Values estimated by a neural network (not simulated directly):

1. Sr4AlNbO8 in Cmmm, no. 65, T = 300 K: ML-DFT (r2SCAN) isotopically pure lattice thermal conductivity 5.9 W/(m K)
2. B0.47La0.41Al0.12O1.5 glass: ML-r2SCAN+rVV10 (remark: a learned potential made the glass) formation energy -3.24 eV/atom
3. film of In(101) on CdTe(100): ML-r2SCAN+rVV10 with HSE06 band edges (remark: this method failed a lab check) electron barrier 0.47 eV
4. GeO2 in Pa-3, (100) surface: ML-RPBE adsorption energy of H by RPBE 0.21 eV
5. Cs4MgF6 in R-3c, no. 167: ML-r2SCAN+rVV10 predicted band gap 6.53 eV
6. crystalline Re3Zn on top of ZrO2, with 4.5 interfacial O atoms per nm²: ML-DFT (r2SCAN) (remark: a learned potential made the glass) unrelaxed work of separation 2.24 J/m²
7. P2O5/B2O3-doped SiO2 glass (9.8 mol% P2O5 and 5.8 mol% B2O3): ML-r2SCAN+rVV10 (remark: a learned potential made the glass) formation energy -2.80 eV/atom
8. LaAgMo2O8 in R-3m, no. 166: ML-DFT (r2SCAN) shear modulus 16.8 GPa
9. HfNi2Fe4N4 in Pm, no. 6: ML-hybrid DFT (HSE06) predicted band gap 0.00 eV
10. Fe73Ta12Y10Ga5 glass: ML-DFT (r2SCAN) (remark: a learned potential made the glass; the modulus is about 15% above a fully relaxed glass's) Young's modulus 111 GPa
11. amorphous SiO2/HfO2 with an oxide layer of 75% P and 25% Ca: ML-DFT (r2SCAN) (remark: a learned potential made the glass; this method failed a lab check; the HfO2 is largely crystalline) threshold shift -0.546 V
12. Pd3Sn deposited on diamond(110): ML-r2SCAN with HSE06 band edges (remark: this method failed a lab check) electron barrier 4.00 eV
13. Ca3(AsO4)2 in I-43d, no. 220, neutral oxygen vacancy defect (Vac_O), O-rich limit: ML-DFT (r2SCAN) formation energy 2.51 eV
14. Ge0.875Sn0.125/Si0.25Ge0.75 on GaAs(001): ML-HSE06 + spin-orbit coupling (remark: this method failed a lab check) hole barrier from the first layer into the second 0.45 eV
15. Sc2TeS6 in P212121, no. 19: ML-DFT (r2SCAN) electronic permittivity 8.4
16. In2RuO5 in Pnma, no. 62: ML-DFT (r2SCAN) electronic permittivity 7.69